Calculated results with some random noise added

- HfO2 [Pca21], C on O's site next to Mg on Hf's site: approximate HSE06 (remark: C_O–Mg_Hf(-2) has rearranged away from the named sites; the host may rearrange around C_O–Mg_Hf(-2)) -1/-2 level, VBM-referenced 3.92 eV